## triclinic Ca2GaSb(BO3)4 [P-1, No. 2]
ML-r²SCAN results
electron effective mass: 0.9 m_e

## Sr4As2Se [I-42d]
ML-r2SCAN+rVV10 results
electron effective mass: 0.5 m_e